Surrogate-model predictions:

| compound | symmetry | method | plasma frequency [eV] |
|---|---|---|---|
| TiIrZn$_2$ | Fm$\bar{3}$m, cubic | ML-r2SCAN | 4.1 |
| Rh$_3$In$_2$Al$_2$ | P$\bar{3}$1m, trigonal | ML-r2SCAN | 5.1 |
| Ce$_7$Ir$_3$ | P4/mmm, tetragonal | ML-r2SCAN | 1.7 |
| V2Pd9Sn | P4/mmm | ML-r2SCAN | 2.7 |
| La$_2$ZrNiZn$_2$Al$_3$ | Amm2, orthorhombic | ML-r2SCAN | 2.6 |
| InGa$_2$ | Imma, orthorhombic | ML-r2SCAN | 8.2 |
| Ca3OsN3 | P63/m | ML-r2SCAN | 0.9 |
| LaY$_3$Al$_2$ | Pmc2$_1$, orthorhombic | ML-r2SCAN | 1.9 |